Estimated by a model fitted to DFT

Task: estimate the ML-predicted r²SCAN+rVV10 result for hexagonal CdS(11-20) on rhombohedral AgScO2(11-20).
Answer: ideal work of separation 0.67 J/m2

Task: estimate the ML-predicted r²SCAN+rVV10 result for Pm-3m PrMg(100) on R3m MoS2(0001) (remark: this method failed a lab check: work of separation).
Answer: ideal work of separation 1.38 J/m2

Q: What does ML-predicted r²SCAN+rVV10 give for F-43m ZnSe(110) on Fm-3m RbCl(110)?
A: The ideal work of separation is 0.27 J/m2.

Q: What does ML-predicted r²SCAN+rVV10 give for a Sr(111) coating on Ta-terminated TaB2(0001) (aluminium diboride type) (remark: this method has passed no lab check, and failed one on pairs that react)?
A: The ideal work of separation is 1.99 J/m2.

Q: What does ML-predicted r²SCAN+rVV10 give for 413 MAX phase AlTi4N3(0001) on monoclinic HfZrO4(001) [ferroelectric hafnia (100)] (remark: this method failed a lab check: work of separation)?
A: The ideal work of separation is 3.3 J/m2.

Task: estimate the ML-predicted r²SCAN+rVV10 result for cubic LaH2(110) on hexagonal Mg(10-11).
Answer: ideal work of separation 1.08 J/m2

Q: What does ML-predicted r²SCAN+rVV10 give for α-CdP2(010) on triclinic In4Sn3O12(001)?
A: The ideal work of separation is 0.94 J/m2.

Task: estimate the ML-predicted r²SCAN+rVV10 result for cubic ZnS(110) on orthorhombic Sn2S3(101).
Answer: ideal work of separation 0.29 J/m2